Estimates for ideal, clean interfaces

compound & method & remark & work of separation [J/m²] \\
\hline
F-43m TiPtGe(110) on Fm-3m SnF3(100) & estimated r²SCAN+rVV10 & - & 1.23 \\
InTe(100) (Fm$\bar{3}$m)/Cu$_{3}$Au(111) (Pm$\bar{3}$m) & estimated r²SCAN+rVV10 & - & 1.43 \\
HfW$_{2}$(110) (Fd$\bar{3}$m)/BaPd(010) (Cmcm) & estimated r²SCAN+rVV10 & - & 2.33 \\
KMgF$_{3}$(110) (Pm$\bar{3}$m)/Ag$_{2}$SO$_{4}$(011) (Fddd) & estimated r²SCAN+rVV10 & - & 0.89 \\
P63/mmc MnBi(10-10) on Pm-3m YbIn(110) & estimated r²SCAN+rVV10 & - & 1.28 \\
Nb(100) (Im$\bar{3}$m)/TiS$_{3}$(001) (P2$_{1}$/m) & estimated r²SCAN+rVV10 & this method failed a lab check: work of separation & 3.75 \\
Cu$_{3}$Sn(100) (Pmmn)/Rh(100) (Fm$\bar{3}$m) & estimated r²SCAN+rVV10 & - & 3.85 \\
Nb$_{5}$N$_{6}$(10$\bar{1}$2) (P6$_{3}$/mcm)/HfO$_{2}$(100) (P4$_{2}$/nmc) & estimated r²SCAN+rVV10 & this method failed a lab check: work of separation & 2.54 \\
PdTe$_{2}$(0001) (P$\bar{3}$m1)/LaMg(110) (Pm$\bar{3}$m) & estimated r²SCAN+rVV10 & - & 2.07 \\
Sr(0001) (P6$_{3}$/mmc)/Ba$_{3}$SnO(111) (Pm$\bar{3}$m) & estimated r²SCAN+rVV10 & - & 1.1 \\
V$_{3}$Sn(100) (Pm$\bar{3}$n)/Pd(110) (Fm$\bar{3}$m) & estimated r²SCAN+rVV10 & - & 4.5 \\
YGe(001) (Cmcm)/Bi$_{2}$Se$_{3}$(0001) (R$\bar{3}$m) & estimated r²SCAN+rVV10 & this method failed a lab check: work of separation & 0.83 \\
Pm-3n V3Sb(100) on R-3m NaN3(11-20) & estimated r²SCAN+rVV10 & this method failed a lab check: work of separation & 0.95 \\
Ni$_{3}$Sn$_{4}$(001) (C2/m)/SrZrO$_{3}$(110) (Pm$\bar{3}$m) & estimated r²SCAN+rVV10 & this method failed a lab check: work of separation & 1 \\
P63/mmc Ho(10-10) on P4/nmm BiOF(001) & estimated r²SCAN+rVV10 & this method failed a lab check: work of separation & 2.82 \\
P-3m1 SrMg2As2(0001) on F-43m GaP(111)B & estimated r²SCAN+rVV10 & - & 1.21 \\
Nb$_{3}$B$_{2}$(111) (P4/mbm)/BaZnF$_{4}$(010) (Cmc2$_{1}$) & estimated r²SCAN+rVV10 & this method failed a lab check: work of separation & 0.87 \\
Nb$_{3}$B$_{2}$(100) (P4/mbm)/CuInO$_{2}$(01$\bar{1}$2) (R$\bar{3}$m) & estimated r²SCAN+rVV10 & this method failed a lab check: work of separation & 3.1 \\
Na(110) (Im$\bar{3}$m)/NdSe(100) (Fm$\bar{3}$m) & estimated r²SCAN+rVV10 & - & 0.5 \\
TiAl(101) (P4/mmm)/BaTiO$_{3}$(100) (P4mm) & estimated r²SCAN+rVV10 & this method failed a lab check: work of separation & 2.24 \\
Pd(111) (Fm$\bar{3}$m)/ThS$_{2}$(100) (Pnma) & estimated r²SCAN+rVV10 & this method failed a lab check: work of separation & 1.98 \\
LaYO$_{3}$(110) (Pnma)/MgNb$_{2}$O$_{6}$(100) (Pbcn) & estimated r²SCAN+rVV10 & - & 1.65 \\
TiB$_{2}$(0001) (P6/mmm)/MgB$_{7}$(001) (Imma) & estimated r²SCAN+rVV10 & this method failed a lab check: work of separation & 4.44 \\
P63/mmc Hf(10-11) on Fm-3m Co2MnSn(100) & estimated r²SCAN+rVV10 & - & 4.89 \\
Rh(100) (Fm$\bar{3}$m)/TiO(20$\bar{1}$) (C2/m) & estimated r²SCAN+rVV10 & - & 4.18 \\
Y$_{2}$C$_{3}$(100) (I$\bar{4}$3d)/KF(100) (Fm$\bar{3}$m) & estimated r²SCAN+rVV10 & this method failed a lab check: work of separation & 0.62 \\
P63/m Nb3Te4(10-10) on Pm-3m NdCd(110) & estimated r²SCAN+rVV10 & - & 1.65 \\
TlInS$_{2}$(10$\bar{1}$2) (P6$_{3}$/mmc)/BaO(100) (Fm$\bar{3}$m) & estimated r²SCAN+rVV10 & - & 0.51 \\
Fm-3m LaTe(100) on Fm-3m KI(100) & estimated r²SCAN+rVV10 & this method failed a lab check: work of separation & 0.25 \\
NbGe$_{2}$(0001) (P6$_{2}$22)/TaN(11$\bar{2}$0) (P$\bar{6}$m2) & estimated r²SCAN+rVV10 & - & 3.52 \\
Hf$_{5}$Si$_{3}$(10$\bar{1}$0) (P6$_{3}$/mcm)/Ga$_{2}$Te$_{5}$(101) (I4/m) & estimated r²SCAN+rVV10 & this method failed a lab check: work of separation & 2.73 \\
Pnma YCuS2(100) on Fdd2 Au2O3(100) & estimated r²SCAN+rVV10 & - & 2.83 \\